These calculated values have been blurred a little, so none is exact

Y on Hf's site next to Y on Hf's site in HfZrO4 (space group Pc) (an ordered alloy) was studied in approximate HSE06, where its pair binding energy (positive = bound) for (Y_{Hf}-Y_{Hf})[0] from Y_{Hf}[0] + Y_{Hf}[0] equals -0.19 eV.
Within approximate HSE06, a nearest-neighbor Ge_{Si}–F_{C} pair in 4H-SiC (space group P63mc) is found to have a pair binding energy (positive = bound) for Fermi level at the valence band maximum of 0 eV.
A nearest-neighbor Y_{Hf}–In_{Hf} pair in monoclinic HfO2 (space group P21/c) was studied in approximate HSE06 (remark: the host may rearrange around In_Hf–Y_Hf(0)), where its pair binding energy (positive = bound) for neutral defects equals 1.3 eV.
Mg on In's site next to P on In's site in zinc-blende InP (space group F-43m) was studied in approximate HSE06, where its pair binding energy (positive = bound) for neutral defects equals 1.43 eV.
Within approximate HSE06, a nearest-neighbor Mg_{In}–Al_{In} pair in bixbyite In2O3 is found to have a pair binding energy (positive = bound) for (Al_{In}-Mg_{In})[0] from Al_{In}[0] + Mg_{In}[0] of -0.04 eV.
A nearest-neighbor V_{La}–F_{O} pair in hexagonal La2O3 was studied in approximate HSE06 (remark: the host may rearrange around F_O–v_La(0); F_O–v_La can rearrange into a lower defect; the host may rearrange around v_La(-1)), where its pair binding energy (positive = bound) for (F_{O}-V_{La})[0] from F_{O}[+1] + V_{La}[-1] equals 0.09 eV.
Within approximate HSE06, Mg on Al's site next to N on O's site in θ-Al2O3 (space group C2/m) is found to have a pair binding energy (positive = bound) for (Mg_{Al}-N_{O})[-2] from Mg_{Al}[-1] + N_{O}[-1] of -0.86 eV.
A nearest-neighbor Ti_{Si}–B_{Si} pair in beta-Si3N4 (space group P63/m) was studied in approximate HSE06, where its pair binding energy (positive = bound) for (B_{Si}-Ti_{Si})[-2] from B_{Si}[-1] + Ti_{Si}[-1] equals -0.05 eV.
Within approximate HSE06, a nearest-neighbor Cu_{Ga}–B_{Ga} pair in zincblende GaAs (space group F-43m) is found to have a pair binding energy (positive = bound) for (B_{Ga}-Cu_{Ga})[0] from B_{Ga}[0] + Cu_{Ga}[0] of -0.18 eV.
A nearest-neighbor F_{i}–Mg_{Zn} pair in InGaZnO4 (space group P2/m) (ordered mixed crystal) was studied in approximate HSE06 (remark: Mg_Zn–F_i(+1) can rearrange into a lower defect; Mg_Zn–F_i can rearrange into a lower defect; the host may rearrange around Mg_Zn–F_i(+1); F_i(+1) can rearrange into a lower defect; F_i can rearrange into a lower defect), where its pair binding energy (positive = bound) for (Mg_{Zn}-F_{i})[+1] from Mg_{Zn}[0] + F_{i}[+1] equals 0.34 eV.
Within approximate HSE06, a nearest-neighbor Be_{Ga}–As_{N} pair in wurtzite GaN (remark: As_N–Be_Ga can rearrange into a lower defect) is found to have a pair binding energy (positive = bound) for neutral defects of 1.12 eV.
Within approximate HSE06, a nearest-neighbor Zn_{Ga}–Be_{Ga} pair in GaSb-I is found to have a pair binding energy (positive = bound) for neutral defects of -0.33 eV.
A nearest-neighbor N_{O}–In_{Ga} pair in beta-Ga2O3 (space group C2/m) was studied in approximate HSE06, where its pair binding energy (positive = bound) for (In_{Ga}-N_{O})[-1] from In_{Ga}[0] + N_{O}[-1] equals 0.08 eV.
Nb on Mo's site next to interstitial H in 2H-MoS2 (space group P63/mmc) was studied in approximate HSE06, where its pair binding energy (positive = bound) for Fermi level at the valence band maximum equals 0.44 eV.
A nearest-neighbor Li_{i}–Sn_{Si} pair in α-quartz SiO2 was studied in approximate HSE06, where its pair binding energy (positive = bound) for (Sn_{Si}-Li_{i})[+1] from Sn_{Si}[0] + Li_{i}[+1] equals 0.11 eV.
Within approximate HSE06, a nearest-neighbor Ti_{Mg}–B_{Mg} pair in MgO (space group Fm-3m) (remark: B_Mg–Ti_Mg(-2) has rearranged away from the named sites; the host may rearrange around B_Mg–Ti_Mg(-2); some electrons of B_Mg–Ti_Mg(-2) may be the host's own; B_Mg–Ti_Mg can rearrange into a lower defect; some electrons of B_Mg(-2) may be the host's own) is found to have a pair binding energy (positive = bound) for (B_{Mg}-Ti_{Mg})[-2] from B_{Mg}[-2] + Ti_{Mg}[0] of 1.63 eV.